Provenance: each value below was estimated by a machine-learned model emulating the named method, and none was calculated or measured. Some random noise has been added.

The ML-estimated HSE06 prediction for the defect-pair binding energy (all species neutral, positive for attraction) of the nearest-neighbour pair of the Au_i defect and Ti substituting for Si in Si is about 2.91 eV.
Note that the ML-estimated r2SCAN relaxed work of adhesion for the CuZn(110)/rock salt-type ZrN(001) interface with a sheet density of 4.2e14 B atoms per cm² (remark: not checked against measurements) is 2.5 J/m².
With the ML-estimated r2SCAN functional, the segregation energy (energy change on moving the dopant from inside the semiconductor to its most stable interface site) for one Ni atom in an interstitial position at the junction of Au and Si(111) (remark: an idealized interface) works out to about -0.7 eV.
For the neutral-state binding energy for Bi at a site normally held by Si and Al occupying one Si site side by side in silicon, the ML-estimated HSE06 value is 2.0 eV.
With the ML-estimated HSE06 functional, the overall binding energy for a vacancy decorated with one S and three Sn on adjacent substitutional sites in Ge (remark: all defects neutral) works out to 3.9 eV.
The short answer is that the ML-estimated r2SCAN segregation energy (dopant energy at the best interface site minus that inside the semiconductor) for the Si_Ge substitutional defect at the junction of amorphous HfO2 and Ge(001) (remark: an idealized interface; a learned potential made the glass) is about -1.91 eV.
With ML-estimated r2SCAN, the segregation energy (energy change on moving the dopant from inside the semiconductor to its most stable interface site) for Ga substituting for Si at the interface of Si(111) with an overlayer of PdCu3 (relaxed from COD 5910109) (remark: an idealized interface) is -1.0 eV.
This section concerns Ni(111) on ZrO2(001) (baddeleyite structure) with an amount of O equivalent to 0.40 ML trapped beneath the film (remark: not checked against measurements), whose work of separation (relaxed separated slabs minus the joined interface, per unit area, with the impurity on its preferred side) in ML-estimated r2SCAN is about 0.8 J/m2.
System: the Nb-on-Cu substitution adjacent to substitutional Si on the Cu site in cuprite Cu2O; functional: ML-estimated HSE06; binding energy (cost of moving the two defects far apart, all species neutral): 2.4 eV.
The interfacial work of separation for the TiN(001)/B-ended CuAl2-type Ta2B(001) interface after the addition of C at 0.12 monolayer coverage (remark: not checked against measurements), according to ML-estimated r2SCAN, is 1.7 J/m².
The value we adopt for the ML-estimated r2SCAN+rVV10 relaxed film-substrate work of separation of the Nb(110)/S-ended Ti2SC(0001) (211 MAX structure) interface with a sheet density of 1.4e15 Mg atoms per cm² (remark: this method has passed no lab check, and failed one on pairs that react) is 2.49 J/m2.
In the ML-estimated r2SCAN+rVV10 description of Ir(111) deposited over 10.3 atoms/nm² of Al on rutile-type RuO2(101) (remark: this method has passed no lab check, and failed one on pairs that react), the relaxed work of separation is 3.9 J/m².
Evaluating the relaxed adhesion energy (work per area to split the interface, minimized over which surface keeps the impurity) for Au(001)/MoB2(10-14) (rhombohedral MoB2 structure) with H at 12.8 atoms per nm² between film and substrate (remark: not checked against measurements) with ML-estimated r2SCAN gives about 0.53 J/m2.
Q: What is the ML-estimated r2SCAN interfacial dopant segregation energy for an interface between amorphous B0.9Hf0.1O1.55 and Si(001) containing an interstitial Zr atom (remark: an idealized interface; a learned potential made the glass)? A: -0.17 eV.
With ML-estimated r2SCAN, the relaxed interfacial work of separation for MoN-ended MoN(11-20) (δ-MoN structure) coated with Bi(0001), with an amount of Cl equivalent to 1.43 ML at the boundary (remark: not checked against measurements) is 0.5 J/m2.
Result for the nearest-neighbour pair of one P atom in place of a host Si atom and the Sc interstitial in SiGe (F-43m), ML-estimated HSE06 level, binding energy (neutral pair relative to its separate neutral parts, positive if bound): about 0.7 eV.
